Compound  Symmetry  Case  Method  Remark  Defect formation energy at mid-gap [eV]
BiOCl  P4/nmm  Pb on Bi's site, in the growth that favours it most  ML-r²SCAN+rVV10 with HSE06 band edges  further charges may be stable  0.32